Estimated by a model fitted to DFT

Formula; Space group; System; Functional; Energy barrier for diffusion (excluding formation) [eV]
WSe2; P63/mmc; Cu atom at an interstitial site in the +1 charge state, bulk 2H; surrogate r2SCAN; 0.61